At the ML-r²SCAN with HSE06 band edges level, N substituting for S (N_S) in In2GeS4 (No. 62) (remark: further charges may be stable) shows a transition level above valence band (+1/0) of 0.30 eV.
According to ML-r²SCAN with HSE06 band edges, Ag on the Rh site (Ag_Rh) in AgRhO2 (No. 166) (remark: further charges may be stable) has a transition level above valence band (+1/0) of 0.62 eV.
At the ML-HSE06 level, Sn substituting for In (Sn_In) in ordered In0.125Al0.875N (No. 8) (remark: further charges may be stable) shows a transition level above valence band (+1/0) of 4.24 eV.
According to ML-r²SCAN with HSE06 band edges, Cr substituting for Ti (Cr_Ti) in Ba2Ti3O8 (No. 12) (remark: further charges may be stable) has a transition level above valence band (+1/0) of 1.92 eV.
At the ML-HSE06 level, interstitial O in Sr2HfCd2C6O18 (R-3) (remark: further charges may be stable) shows a transition level above valence band (+1/0) of 0.86 eV.
According to ML-r²SCAN with HSE06 band edges, a F monovacancy (V_F) in CsTaWO5F2 (No. 8) (remark: further charges may be stable) has a transition level above valence band (+1/0) of 3.74 eV.
At the ML-r²SCAN+rVV10 with HSE06 band edges level, Nd substituting for Ca (Nd_Ca) in Ca5MgTe6 (No. 12) (remark: further charges may be stable; 4f levels left out) shows a transition level above valence band (+1/0) of 2.22 eV.
At the ML-r²SCAN with HSE06 band edges level, Dy substituting for K (Dy_K) in KHF2 (No. 140) (remark: further charges may be stable; 4f levels left out) shows a transition level above valence band (+1/0) of 7.28 eV.